| Formula | Space group | Case | Functional | Heat of solution from its element [eV] |
|---|---|---|---|---|
| alpha-W | - | dilute Ga solute | ML-r2SCAN meta-GGA | 0.7 |
| fcc Pd | - | dilute Tl solute | ML-r2SCAN meta-GGA | -0.9 |
| Nb | Im-3m | dilute Ga solute | ML-r2SCAN meta-GGA | -0.8 |
| Sb | R-3m | dilute Zn solute | ML-r2SCAN+rVV10 | 0.6 |